Task: estimate the ML-r2SCAN+rVV10 result for In2Te2S (Cc).
Answer: isotope-pure κph at T = 300 K, averaged over directions (BTE, r2SCAN) 1.9 W/mK

Q: What does ML-r2SCAN+rVV10 give for Ag2HgSnTe4 (I-42m, no. 121) (at 300 K)?
A: The isotopically pure lattice thermal conductivity is 0.6 W/mK.

Q: What does ML-DFT (r2SCAN) give for Ho2TiO4Po (Pbcm, no. 57) (at 300 K)?
A: The isotopically pure lattice thermal conductivity is 4 W/mK.

Q: What does ML-DFT (r2SCAN) give for MgZn3(CO3)4 (R-3) (at 300 K)?
A: The isotopically pure lattice thermal conductivity is 5 W/mK.

Q: What does ML-DFT (r2SCAN) give for CaBe3Se4 (P3m1, no. 156)?
A: The isotope-pure κph at T = 300 K, averaged over directions (BTE, r2SCAN) is 11 W/mK.

Task: estimate the ML-DFT (r2SCAN) result for BaCa2Y6O12 (P-3m1, no. 164).
Answer: isotope-pure κph at T = 300 K, averaged over directions (BTE, r2SCAN) 4 W/mK

Task: estimate the ML-DFT (r2SCAN) result for La8P3Se6N (C2, no. 5) (at 300 K).
Answer: isotopically pure lattice thermal conductivity 2.0 W/mK

Task: estimate the ML-DFT (r2SCAN) result for Ca2As2O7 (P21, no. 4) (at 300 K).
Answer: isotopically pure lattice thermal conductivity 1.2 W/mK

Q: What does ML-DFT (r2SCAN) give for SrP2O6 (P212121, no. 19) (at 300 K)?
A: The isotopically pure lattice thermal conductivity is 1.5 W/mK.

Q: What does ML-DFT (r2SCAN) give for KTlZnFeTe4 (C2/c, no. 15) (temperature: 300)?
A: The isotope-pure κph at T = 300 K, averaged over directions (BTE, r2SCAN) is 0.3 W/mK.

Q: What does ML-r2SCAN+rVV10 give for GaRhSe3 (R3m, no. 160)?
A: The isotope-pure κph at T = 300 K, averaged over directions (BTE, r2SCAN) is 19 W/mK.

Task: estimate the ML-DFT (r2SCAN) result for MgNd2Te4 (P2/m, no. 10).
Answer: isotope-pure κph at T = 300 K, averaged over directions (BTE, r2SCAN) 1.6 W/mK

Task: estimate the ML-DFT (r2SCAN) result for SrInSi4O3N5 (Cmc21) (at 300 K).
Answer: isotopically pure lattice thermal conductivity 2.6 W/mK

Q: What does ML-DFT (r2SCAN) give for Sr4Zr2TiSnO12 (R3m, no. 160) (at 300 K)?
A: The isotopically pure lattice thermal conductivity is 2.6 W/mK.

Q: What does ML-DFT (r2SCAN) give for La2CdPd2S6 (P1, no. 1) (at 300 K)?
A: The isotopically pure lattice thermal conductivity is 1.2 W/mK.

Q: What does ML-r2SCAN+rVV10 give for Zn4Cd2SeS5 (I-4, no. 82) (temperature: 300)?
A: The isotope-pure κph at T = 300 K, averaged over directions (BTE, r2SCAN) is 9 W/mK.

Q: What does ML-r2SCAN+D4 give for Ba11BiAs2Se10 (P212121, no. 19) (temperature: 300)?
A: The isotope-pure κph at T = 300 K, averaged over directions (BTE, r2SCAN) is 1.0 W/mK.

Task: estimate the ML-DFT (r2SCAN) result for CaPtO3 (Fddd, no. 70) (at 300 K).
Answer: isotopically pure lattice thermal conductivity 18 W/mK

Task: estimate the ML-r2SCAN+rVV10 result for YCuSe2 (R32, no. 155).
Answer: isotope-pure κph at T = 300 K, averaged over directions (BTE, r2SCAN) 1.6 W/mK

Task: estimate the ML-DFT (r2SCAN) result for Cs2AgAuH6 (I4/mmm, no. 139) (at 300 K).
Answer: isotopically pure lattice thermal conductivity 1.3 W/mK

Q: What does ML-r2SCAN+rVV10 give for WB2S4 (R3m, no. 160) (at 300 K)?
A: The isotopically pure lattice thermal conductivity is 140 W/mK.

Q: What does ML-DFT (r2SCAN) give for K6RaSr3Mg2Bi4As2 (Pmc21, no. 26) (at 300 K)?
A: The isotopically pure lattice thermal conductivity is 0.7 W/mK.

Q: What does ML-r2SCAN+U give for Cs4KPu3O12 (I4/m, no. 87) (at 300 K)?
A: The isotopically pure lattice thermal conductivity is 1.8 W/mK.

Q: What does ML-DFT (r2SCAN) give for NaScS2 (R-3m, no. 166)?
A: The isotope-pure κph at T = 300 K, averaged over directions (BTE, r2SCAN) is 6 W/mK.

Task: estimate the ML-r2SCAN+U result for Ba5Cr3O12Cl (P-1, no. 2) (at 300 K).
Answer: isotopically pure lattice thermal conductivity 1.0 W/mK

Q: What does ML-DFT (r2SCAN) give for CaTiSiO5 (R3m, no. 160)?
A: The isotope-pure κph at T = 300 K, averaged over directions (BTE, r2SCAN) is 3 W/mK.

Task: estimate the ML-DFT (r2SCAN) result for SrZn2N2 (P-3m1) (at 300 K).
Answer: isotopically pure lattice thermal conductivity 9 W/mK

Q: What does ML-DFT (r2SCAN) give for Ta2Zn4HgO9 (P4/mmm, no. 123)?
A: The isotope-pure κph at T = 300 K, averaged over directions (BTE, r2SCAN) is 3 W/mK.

Task: estimate the ML-r2SCAN+rVV10 result for CeOCl2 (P63/mmc, no. 194).
Answer: isotope-pure κph at T = 300 K, averaged over directions (BTE, r2SCAN) 4 W/mK

Task: estimate the ML-r2SCAN+rVV10 result for RbLa2CuS4 (Cmcm) (at 300 K).
Answer: isotopically pure lattice thermal conductivity 2.2 W/mK

Task: estimate the ML-DFT (r2SCAN) result for Sr5GeP2 (P21) (at 300 K).
Answer: isotopically pure lattice thermal conductivity 1.1 W/mK

Task: estimate the ML-DFT (r2SCAN) result for Ho2TeO2 (Immm, no. 71).
Answer: isotope-pure κph at T = 300 K, averaged over directions (BTE, r2SCAN) 7 W/mK